Machine-learning estimates, not calculations

surrogate r2SCAN+rVV10 run on P-43n Ag3PO4(110) on F-43m GaSb(110) finished: work of separation = 0.96 J/m²
surrogate r2SCAN+rVV10 run on ilmenite-type CaSnO₃(0001) covered by MgSiN₂(010) finished: work of separation = 1.39 J/m²
surrogate r2SCAN+rVV10 run on rhombohedral InSe(0001) covered by MoGe₂(001) (remark: this method failed a lab check: work of separation) finished: work of separation = 0.69 J/m²
surrogate r2SCAN+rVV10 run on P42/mnm TaO2(100) on P6/mmm YSi2(10-11) finished: work of separation = 0.92 J/m²
surrogate r2SCAN+rVV10 run on MgCl₂(0001) covered by 6H SiC(0001)A finished: work of separation = 0.23 J/m²
surrogate r2SCAN+rVV10 run on TaBO₄(110) covered by Mo(110) (remark: this method failed a lab check: work of separation) finished: work of separation = 2.32 J/m²
surrogate r2SCAN+rVV10 run on ZrSi(111) (FeB structure)–Cu(111) interface (remark: this method has passed no lab check, and failed one on pairs that react) finished: work of separation = 2.83 J/m²
surrogate r2SCAN+rVV10 run on tetragonal ZrO₂(100) covered by In₂O₃(110) finished: work of separation = 2.76 J/m²
surrogate r2SCAN+rVV10 run on NbRh₃(100) covered by V₃Sn(100) finished: work of separation = 4.7 J/m²
surrogate r2SCAN+rVV10 run on Pm-3m RuAl(100) on P6222 NbGe2(0001) finished: work of separation = 5.2 J/m²
surrogate r2SCAN+rVV10 run on Si-terminated V₃Si(111) (A15 structure)–Al₃Sc(111) interface (remark: this method has passed no lab check, and failed one on pairs that react) finished: work of separation = 2.88 J/m²
surrogate r2SCAN+rVV10 run on monoclinic MoO₂(010) covered by ZrAl₃(001) finished: work of separation = 2.54 J/m²